Neither calculated nor measured, every value below is a machine-learned model's estimate of what the named method would find. Some random noise has been added.

In the ML-r2SCAN+rVV10 description of Al(001) on Ti-ended aluminium diboride-type TiB2(0001) with an amount of S equivalent to 1/3 ML where the two meet (remark: this method has passed no lab check, and failed one on pairs that react), the interfacial work of separation (both surfaces relaxed, impurity retained by the one that binds it more strongly) is 1.8 J/m².
What does ML-r2SCAN give for the solute segregation energy (energy with the dopant at its preferred interface site less that with it in the semiconductor) of the Ti interstitial at the amorphous Lu0.8Nb0.2O1.7/Ge(001) interface (remark: an idealized interface; a learned potential made the glass)? -3.15 eV.
According to ML-r2SCAN, the bulk-to-interface segregation energy for substitutional Be at the boundary between Si(110) and a film of CuTe (remark: an idealized interface) equals -1.6 eV.
Here the binding energy (cost of moving the two defects far apart, all species neutral) for the W interstitial next to Li at an interstitial site in fluorite CeO2 is given by ML-HSE06 as about 0.8 eV.
For the C_La substitutional defect next to F at a site normally held by O in LaAlO3, the binding energy (energy released when two neutral defects form a neutral pair) expected from ML-HSE06 is 1.3 eV.
Note on the In(101)/rock salt-type HfN(001) boundary decorated with 4.5 atoms/nm² of Mn (remark: not checked against measurements): relaxed work of adhesion with ML-r2SCAN is 1.8 J/m².
When the Co interstitial where Zr2Si meets Si(111) (remark: an idealized interface) is treated with ML-r2SCAN, the best-site segregation energy (interface minus semiconductor interior) is -2.4 eV.
With ML-r2SCAN, the best-site segregation energy for the Ni_i defect sitting between the RhSb film and the Si(001) surface (remark: an idealized interface) is -1.43 eV.
In ML-r2SCAN, the segregation energy (final minus initial energy as the dopant leaves the semiconductor interior for the best interface site) associated with interstitial Co sitting between the Hf film and the Si(110) surface (remark: an idealized interface) is -2.4 eV.
With the ML-r2SCAN functional, the segregation energy (minimum dopant energy over interface sites minus its energy within the semiconductor) for the C_i defect at the interface that Si(001) forms with amorphous Sn0.6Zn0.4O1.6 (remark: an idealized interface; a learned potential made the glass) works out to -0.6 eV.
The work of separation (relaxed, with the impurity staying on whichever surface gives the lower energy) for Ba(110) on rock salt-type TiC(110) with N at an areal density of 9.5 nm^-2 trapped beneath the film (remark: this method has passed no lab check, and failed one on pairs that react), according to ML-r2SCAN+rVV10, is 2.8 J/m2.
